Machine-learning estimates, not calculations

CaI2(0001) (P-3m1) covered by YSi2(11-20) (P6/mmm) was studied in estimated r2SCAN+rVV10 (remark: this method failed a lab check: work of separation), where its interface separation energy equals 0.27 J/m².
Within estimated r2SCAN+rVV10, I41/amd Mo2N(100) on Pm-3m ScAl3(100) is found to have an interface separation energy of 3.82 J/m².
Hf2Si(101) (I4/mcm) covered by TiH2(101) (I4/mmm) was studied in estimated r2SCAN+rVV10, where its interface separation energy equals 2.38 J/m².
Within estimated r2SCAN+rVV10, NiSb(10-10) (P6_3/mmc) covered by WC(10-10) (P-6m2) is found to have an interface separation energy of 1.41 J/m².